Estimated by a model fitted to DFT

Compound, Case, Functional, Binding energy with pair and constituents neutral [eV]
baddeleyite-type HfO2, nearest-neighbour configuration of interstitial Hf and a single Si atom replacing Hf, ML-estimated HSE06, 2.98